Predictions of a model fitted to DFT (not simulated directly):

Ag18RbSe6Tl2 (P6_3/mmc, #194) by ML-r²SCAN → density of states at the Fermi level 0.140 per eV per atom